Surrogate-model predictions

crystal	symmetry	system	theory	remark	result
ZnTe	-	Mn_i in charge state +3, zinc-blende	estimated r2SCAN	-	migration enthalpy 0.8 eV
hexagonal GaN	-	Ca on Ga's site next to W on Ga's site	ML-HSE06	-	binding energy (positive if they attract) (Ca_Ga(-1) + W_Ga(+2) → Ca_Ga–W_Ga(+1)) 1.15 eV
monoclinic HfO2	P21/c	B on Hf's site next to Zr on Hf's site	ML-predicted HSE06	-	pair binding energy for a Fermi level at the conduction band's bottom 0.02 eV
CaF2	Fm-3m	nearest-neighbor pair of a Se atom occupying a F site and substitutional C on the Ca sublattice	ML-HSE06	shallow levels aren't counted	transition level above valence band (+5/+4) 1.36 eV
α-quartz GeO2	P3121	Sr on the Ge sublattice as a nearest neighbour of the F-on-O substitution	ML-HSE06	-	binding energy with the Fermi level at mid-gap 3.08 eV
beta-Ga2O3	C2/m	Ti-on-Ga substitution paired with a single H interstitial at nearest-neighbour distance	ML-estimated HSE06	shallow levels aren't counted	energy of the +2/+1 transition below the conduction band bottom 1.06 eV
rutile TiO2	-	complex of La on the Ti sublattice and an interstitial Ti atom at nearest-neighbour separation	ML-predicted HSE06	-	charge-neutral pair binding energy 3.16 eV
zinc-blende GaAs	F-43m	interstitial Li next to interstitial vanadium (V, which isn't a vacancy)	ML-DFT-HSE06	-	E_b (E_F = E_v + E_g/2, energy cost of separating the pair) -0.07 eV
baddeleyite (ZrO2)	-	Ag_Zr-In_Zr pair	estimated HSE06	-	binding energy (attraction positive) for Ag_Zr(-2) + In_Zr(-1) → Ag_Zr–In_Zr(-3) -0.12 eV
crystalline InGaZnO4, with Ga and Zn ordered in rows	-	vacancy of Ga next to a vacancy of Ga	estimated HSE06	-	binding energy for v_Ga(-2) + v_Ga(0) → v_Ga–v_Ga(-2) 1.1 eV
α-SnO	P4/nmm	silicon at a tin site next to a tin vacancy	ML-HSE06	-	defect-pair binding energy for Si_Sn(0) + v_Sn(-2) → Si_Sn–v_Sn(-2) 0.19 eV
α-quartz SiO2	P3221	Ca at a Si site paired with Zr substituting for Si	ML-predicted HSE06	-	charge-conserving binding energy for Ca_Si(0) + Zr_Si(0) → Ca_Si–Zr_Si(0) 1.27 eV